| formula | functional | remark | result |
|---|---|---|---|
| In(101) on LiCl(001) (rock salt structure) | ML-r2SCAN+rVV10 | this method failed a lab check | work of separation 0.2 J/m² |
| ML MoSe2 on an IrTe2 electrode | ML-r2SCAN+rVV10 with HSE06 band edges | this method failed a lab check | electron barrier 1.0 eV |